Estimated by a model fitted to DFT

Formula & Theory & Remark & Ideal work of separation [J/m^2] \\
\hline
Y2C3(110) on an Ag2SeO4(011) substrate & estimated r2SCAN+rVV10 & this method failed a lab check: work of separation & 3.28 \\
Pm-3m Ti3AlC(110) on C2/m Ga2O3(100) & estimated r2SCAN+rVV10 & this method failed a lab check: work of separation & 2.57 \\
Au(001)/Al-terminated 211 MAX-structured Ti2AlN(0001) interface & estimated r2SCAN+rVV10 & this method has passed no lab check, and failed one on pairs that react & 3.13 \\
Fd-3m ScNi2(110) on Cmcm SrSn(111) & estimated r2SCAN+rVV10 & - & 2.21 \\
Ag2F(01-11) on an AuI(001) substrate & estimated r2SCAN+rVV10 & this method failed a lab check: work of separation & 0.42 \\
Al(100) on a Mo2B(211) substrate & estimated r2SCAN+rVV10 & - & 3.87 \\
PrHg(100) on a rhombohedral BaTiO3(11-20) substrate & estimated r2SCAN+rVV10 & this method failed a lab check: work of separation & 1.78 \\
Bi2Ir2O7(110) on a LaRh2(110) substrate & estimated r2SCAN+rVV10 & - & 3.08 \\
Fm-3m ErSb(100) on Fm-3m Cu(110) & estimated r2SCAN+rVV10 & - & 1.94 \\
CoSn2(101) on a CuGaS2(110) substrate & estimated r2SCAN+rVV10 & this method failed a lab check: work of separation & 0.93 \\
Cd(0001) on a GaAs(110) substrate & estimated r2SCAN+rVV10 & this method failed a lab check: work of separation & 0.65 \\
TaB2(10-12) on a Ba2ZnBi2(010) substrate & estimated r2SCAN+rVV10 & this method failed a lab check: work of separation & 1.56 \\
CoSn(10-10) on a Cu(111) substrate & estimated r2SCAN+rVV10 & - & 2.73 \\
YSi(001) on a NiF2(100) substrate & estimated r2SCAN+rVV10 & this method failed a lab check: work of separation & 1.04 \\
Bi(0001) on MoN(10−10) (δ-MoN structure) & estimated r2SCAN+rVV10 & this method has passed no lab check, and failed one on pairs that react & 0.75 \\
P-4m2 AlGaAs2(112) [zincblende (110)] on I-42d AgInS2(110) & estimated r2SCAN+rVV10 & - & 1.51 \\
hexagonal MoTe2(0001) on a SrNiF6(11-20) substrate & estimated r2SCAN+rVV10 & - & 0.6 \\
LaNi2(100) on an InN(0001)A substrate & estimated r2SCAN+rVV10 & this method failed a lab check: work of separation & 3.18 \\
Pb(111)/delafossite-structured PdCoO2(01−11) interface & estimated r2SCAN+rVV10 & this method has passed no lab check, and failed one on pairs that react & 1.66 \\
Fm-3m CoSi2(111) on P-3m1 AgScSe2(0001) & estimated r2SCAN+rVV10 & this method failed a lab check: work of separation & 1.39 \\
TiAl3(101) on a Rb2O(100) substrate & estimated r2SCAN+rVV10 & this method failed a lab check: work of separation & 0.54 \\
Sr3SnO(110) on a CdP2(100) substrate & estimated r2SCAN+rVV10 & this method failed a lab check: work of separation & 1.04 \\
Ru(10-10) on a UO3(100) substrate & estimated r2SCAN+rVV10 & this method failed a lab check: work of separation & 1.82 \\
Sr2ZnN2(001) on a SrS(100) substrate & estimated r2SCAN+rVV10 & - & 0.47 \\